Pa-3 MgTe2(100) on P3221 CaIr2P2(0001) / ML-r²SCAN+rVV10 with HSE06 band edges / valence band lineup (MgTe2 measured from CaIr2P2): -0.67 eV
orthorhombic FeP2(101) on tetragonal RbN3(001) / ML-r²SCAN+rVV10 with HSE06 band edges / valence band lineup (FeP2 measured from RbN3): 1.68 eV
P4/nmm ThOS(001) on F-43m SiC(110) / ML-r²SCAN+rVV10 with HSE06 band edges / valence band lineup (ThOS measured from SiC): -0.38 eV
monoclinic V2O5(001) on monoclinic Ga4GeO8(001) / ML-r²SCAN+rVV10 with HSE06 band edges / valence band lineup (V2O5 measured from Ga4GeO8): -0.87 eV
TiO2(110) (P4_2/mnm) on tetragonal Ca4Sb2O(001) / ML-r²SCAN+rVV10 with HSE06 band edges / valence band lineup (TiO2 measured from Ca4Sb2O): -3.23 eV
trigonal BaMg2Bi2(10-11) on cubic BP(100) / ML-r²SCAN+rVV10 with HSE06 band edges / valence band lineup (BaMg2Bi2 measured from BP): 0.61 eV
orthorhombic Sn2S3(001) on monoclinic AlNbO4(110) / ML-r²SCAN+rVV10 with HSE06 band edges / valence band lineup (Sn2S3 measured from AlNbO4): 2.75 eV
trigonal BeF2(10-10) on tetragonal Ba2TiSi2O8(100) / ML-r²SCAN+rVV10 with HSE06 band edges / valence band lineup (BeF2 measured from Ba2TiSi2O8): -2.94 eV